Surrogate-model predictions

Task: estimate the estimated HSE06 result for Fe on Ge's site next to Fe on Ge's site in rutile GeO2 [P42/mnm].
Answer: binding energy associated with Fe_Ge(-1) + Fe_Ge(-1) → Fe_Ge–Fe_Ge(-2) -0.21 eV

Q: What does ML-HSE06 give for the F_i defect paired with the Li_i defect at nearest-neighbour distance in 2H-WSe2 [P63/mmc]?
A: The binding energy (positive if they attract) (Fermi level at the valence band's top) is 0.56 eV.

Q: What does ML-HSE06 give for a complex of interstitial Fe and a Li_i interstitial in silicon?
A: The binding energy for Fe_i(0) + Li_i(+1) → Fe_i–Li_i(+1) is 0.17 eV.

Q: What does ML-predicted HSE06 give for a nearest-neighbor pair of a Cu interstitial and Sc substituting for Si in quartz (SiO2) [P3221]?
A: The pair binding energy at total charge -2 is -0.11 eV.

Task: estimate the ML-estimated HSE06 result for Sr on Si's site next to a vacancy of Si in hafnon, HfSiO4.
Answer: fixed-charge binding energy for Sr_Si(0) + v_Si(0) → Sr_Si–v_Si(0) 2.83 eV

Task: estimate the estimated HSE06 result for the Cd_Zn-P_Zn pair in InGaZnO4 [P2/m] (an ordered alloy).
Answer: pair binding energy at total charge +1 0.22 eV

Task: estimate the ML-predicted HSE06 result for the 1NN complex of La at a site normally held by Si with substitutional Cu on the Si site in orthorhombic Si2N2O.
Answer: complex binding energy, Cu_Si(0) + La_Si(+1) → Cu_Si–La_Si(+1) 1.23 eV

Q: What does ML-predicted HSE06 give for the Lu_Hf-Se_O pair in baddeleyite-type HfO2?
A: The neutral binding energy is 1.61 eV.

Q: What does ML-predicted HSE06 give for the Mo_Ga substitutional defect with the Na interstitial as its nearest neighbour in β-Ga2O3?
A: The binding energy at E_F = the host's own trapped hole's level is -1.04 eV.

Task: estimate the ML-HSE06 result for Ca at a site normally held by In as a nearest neighbour of Te occupying one P site in zinc-blende InP.
Answer: equilibrium binding energy at mid-gap 0.44 eV

Q: What does ML-predicted HSE06 give for the Sb_C-V_Si pair in 4H-SiC?
A: The binding energy (positive if they attract) (Sb_C(+1) + v_Si(-3) → Sb_C–v_Si(-2)) is 4.67 eV.

Q: What does ML-estimated HSE06 give for the O_C-Sb_C complex in C [Fd-3m]?
A: The binding energy of the 0 complex is 4.61 eV.

Task: estimate the surrogate HSE06 result for a Zr_Al substitution next to a Cl_i interstitial in α-Al2O3 [R-3c].
Answer: binding energy of the pair in charge state +1 0.66 eV

Task: estimate the ML-estimated HSE06 result for the nearest-neighbour pair of the Nb_Mg substitutional defect and substitutional Li on the Mg site in rock-salt MgO.
Answer: binding energy (positive if they attract) (Fermi level at the conduction band's bottom) 0.12 eV

Task: estimate the surrogate HSE06 result for the Nb_Be-H_i pair in bromellite (BeO).
Answer: binding energy (positive if they attract) (Nb_Be(0) + H_i(-1) → Nb_Be–H_i(-1)) 1.48 eV

Q: What does ML-estimated HSE06 give for substitutional Sc on the In sublattice beside Mg at an In site in bixbyite In2O3?
A: The binding energy with the Fermi level at the conduction band's bottom is 0.01 eV.